Estimates from a network trained on simulations for real and hypothetical materials.

Formula & Theory & Remark & Mean coordination \\
\hline
non-crystalline Se-Si-Ge (28 at.% Si and 9 at.% Ge, balance Se) & ML-r²SCAN+rVV10 & a learned potential made the glass & 2.7 \\
non-crystalline As-Zn-Se (41 at.% Zn and 16 at.% Se, balance As) & ML-r²SCAN+rVV10 & a learned potential made the glass & 4.0 \\